Values estimated by a neural network for real and hypothetical materials:

With ML-r²SCAN, we obtain for C2H8Co2O8P2 (P21/c) a high-frequency dielectric constant ε_∞ of 2.89. Calculations on SrHfO3/Sr0.5Pb0.5HfO3 on Sr0.5Ca0.5ZrO3(001) with an ML model of a dielectric-dependent hybrid + SOC (remark: this method failed a lab check) yield a hole barrier from SrHfO3 into Sr0.5Pb0.5HfO3 of -1.21 eV. With ML-r2SCAN+rVV10, we obtain for non-crystalline Si0.73Sr0.19Ca0.08O1.73 (remark: a learned potential made the glass) a Young modulus of 63 GPa. With ML-r2SCAN+rVV10 with HSE06 band edges, we obtain for Ti3AlN (110)/YScO3 (001) (remark: this method failed a lab check) an n-type Schottky barrier height of 2.20 eV. With ML-r²SCAN, we obtain for CaMg7Be8Zn8O24 (Pmn21) a Tr(κ_L)/3 of the isotopically pure material at 300 K (BTE, r2SCAN functional) of 12.0 W m⁻¹ K⁻¹. Calculations on the (11-2) surface of TlAc(SeO4)2 (C2/m) with ML-r²SCAN yield an ionization potential (IP) of 7.24 eV. With ML-r²SCAN, we obtain for one aluminum and one oxygen atom with their lattice sites swapped in indium gallium aluminum oxide InGa2AlO6 (Pna2_1) (charge: 0) an E_f (close antisite pair) of 9.44 eV. Calculations on B3S6Sc (P321) with ML-r2SCAN+rVV10 yield a K_0 of 30.9 GPa. With ML-r²SCAN, we obtain for MgIrPtIn5 (Imm2) a shear modulus of 31.8 GPa. With ML-r²SCAN, we obtain for the nickel zinc germanide Ni8ZnGe2 (Immm) a direction-averaged coefficient of linear thermal expansion (CLTE) at 300 K of 12.2 ppm/K. Calculations on TlBiS2 (0001) on NaLuS2 (10-14) with ML-r2SCAN+rVV10 with HSE06 band edges yield a hole barrier from TlBiS2 into NaLuS2 of 1.37 eV. With ML-DD-RSH-CAM with spin-orbit coupling, we obtain for the yttrium gallium nitride YGa7N8 (P3m1) a predicted E_g of 3.24 eV.